Surrogate-model predictions

Task: estimate the estimated r²SCAN+rVV10 result for I4/mcm Mo2B(001) on Fd-3m YIr2(100).
Answer: W_sep 4.8 J/m2

Task: estimate the estimated r²SCAN+rVV10 result for P63/mmc Mg(0001) on P4/nmm CaHBr(001) (remark: this method failed a lab check: work of separation).
Answer: W_sep 0.1 J/m2